Approximate values from a learned model for known or invented materials

ML-HSE06 run on Be2Sb2O7 in P-1, No. 2, Sr_Sb (remark: further charges may be stable) finished: E(+1/0) - E_VBM = 0.6 eV
ML-HSE06 run on MgAlF5 in P2_1/c, No. 14, F_i (remark: further charges may be stable) finished: E(+1/0) - E_VBM = 0.9 eV
ML-r²SCAN+rVV10 with HSE06 band edges run on ordered MgTe0.5Se0.5 in P3m1, No. 156, Ga_Mg (remark: further charges may be stable) finished: E(+1/0) - E_VBM = 2.2 eV
ML-HSE06 run on In5P3Te3 in P222_1, No. 17, S_P (remark: further charges may be stable) finished: E(+1/0) - E_VBM = 0.8 eV
ML-r²SCAN with HSE06 band edges run on BiIn2O4F in P3_2, No. 145, O_i (remark: further charges may be stable) finished: E(+1/0) - E_VBM = 0.9 eV
ML-HSE06 run on zinc-blende BeTe, Sb_Te (remark: further charges may be stable) finished: E(+1/0) - E_VBM = 0.1 eV
ML-HSE06 run on YPSe3S in P-1, No. 2, Zr_Y (remark: further charges may be stable) finished: E(+1/0) - E_VBM = 1.6 eV
ML-r²SCAN with HSE06 band edges run on ScWN3 in R3c, No. 161, O_N (remark: further charges may be stable) finished: E(+1/0) - E_VBM = 2.5 eV
ML-HSE06 run on ordered Mg0.5Cd0.5O in Cm, No. 8, N_O (remark: further charges may be stable) finished: E(+1/0) - E_VBM = 0.7 eV
ML-HSE06 run on Be4TeSe3 in P-43m, F on Te's site (remark: further charges may be stable) finished: E(+1/0) - E_VBM = 2.3 eV
ML-DD-RSH-CAM run on Ba2Ti4O9F2 in C2/m, Mo on Ti's site (remark: further charges may be stable) finished: E(+1/0) - E_VBM = 3.8 eV
ML-DD-RSH-CAM run on CuIn2O4 in Fd-3m, No. 227, In_Cu (remark: further charges may be stable) finished: E(+1/0) - E_VBM = 3.0 eV
ML-PBE0 run on AlN in P6_3mc, No. 186, S_N (remark: further charges may be stable) finished: E(+1/0) - E_VBM = 5.7 eV
ML-HSE06 run on SnSe2 in P2_1/c, No. 14, Eu_Sn (remark: further charges may be stable) finished: E(+1/0) - E_VBM = 0.3 eV
ML-HSE06 run on AgCd2InSe4 in I-42m, No. 121, Sr_Ag (remark: further charges may be stable) finished: E(+1/0) - E_VBM = 1.2 eV
ML-HSE06 run on Y2Si2O7 in P21/c, interstitial O (remark: further charges may be stable) finished: E(+1/0) - E_VBM = 0.9 eV
ML-HSE06 run on MgSnN2 in I-42d, No. 122, W_Mg (remark: further charges may be stable) finished: E(+1/0) - E_VBM = 2.3 eV
ML-DD-RSH-CAM run on Mo2SeS3 in P3m1, F on Se's site (remark: further charges may be stable) finished: E(+1/0) - E_VBM = 0.6 eV
ML-HSE06 run on α-La2WO6, Y_La (remark: further charges may be stable) finished: E(+1/0) - E_VBM = 0.9 eV
ML-HSE06 run on CdGeN2 in I-42d, No. 122, H_i (remark: further charges may be stable) finished: E(+1/0) - E_VBM = 2.0 eV
ML-HSE06 run on BaZnSi2B2O9 in Cc, No. 9, F_O (remark: further charges may be stable) finished: E(+1/0) - E_VBM = 5.4 eV
ML-r²SCAN+rVV10 with HSE06 band edges run on CaAl2Te4 in P4/nbm, No. 125, F_Te (remark: further charges may be stable) finished: E(+1/0) - E_VBM = 1.7 eV
ML-HSE06 run on ordered InAs0.75P0.25 in P-43m, No. 215, Se_P (remark: further charges may be stable) finished: E(+1/0) - E_VBM = 0.7 eV
ML-r²SCAN+rVV10 with HSE06 band edges run on Cd3Te2Se in Cc, No. 9, In_Cd (remark: further charges may be stable) finished: E(+1/0) - E_VBM = 1.5 eV